Crystal	Space group	Method	Remark	Result
Si0.0625Ge0.9375/Ge on Si0.25Ge0.65625Sn0.09375(110)	-	ML-HSE06 with spin–orbit coupling	this method failed a lab check	VBM of Si<sub>0.0625</sub>Ge<sub>0.9375</sub> relative to Ge -0.03 eV
Na2Ge4B4SO14	P212121	ML-r2SCAN meta-GGA	-	predicted energy gap 4.31 eV
In<sub>2</sub>S<sub>3</sub> (001)/GaP (110) interface	-	ML-r2SCAN+rVV10 with HSE06 band edges	-	VBM of In<sub>2</sub>S<sub>3</sub> relative to GaP -1.03 eV
KScW<sub>2</sub>O<sub>8</sub>	No. 164	ML-r2SCAN meta-GGA	-	total (electronic + ionic) dielectric constant 7.8